Estimates from a network trained on simulations for real and hypothetical materials.

With ML-r2SCANh, we obtain for orthorhombic zirconium titanium oxide Zr2TiO6 [Pca21] an electronic permittivity of 5.05. With ML-DFT-HSE06, we obtain for monoclinic B8SbAs5P2 [Pm] an estimated band gap of 1.51 eV. Calculations on orthorhombic magnesium indium selenide MgIn2Se4 [Pcca] (temperature: 300 K) with ML-r2SCAN+rVV10 yield an isotopically pure lattice thermal conductivity of 2.49 W/(m K). Calculations on the ScNi2Ga/AlAs(001) interface with ML-DFT-r2SCAN yield an interface energy of 0.22 J/m².